monoclinic Pd$_5$B$_2$ (100)/cubic InSb (110) junction / ML-r²SCAN+rVV10 (remark: this method failed a lab check) / work of separation (WoS) 1.90 J m-2
TaMoN [P4/nmm, tetragonal] / ML-r²SCAN, quasi-harmonic to first order / r2SCAN-calculated average linear thermal expansivity at T = 300 K 5.3 10⁻⁶/K
TeSrCu$_2$ [P6$_3$mc, hexagonal] / ML-r²SCAN+rVV10 / shear modulus 25.7 GPa
NbC (100) contact to single-layer Bi$_2$Se$_3$ / ML-r²SCAN+rVV10 / unrelaxed work of separation W$_{sep}$ 0.66 J m-2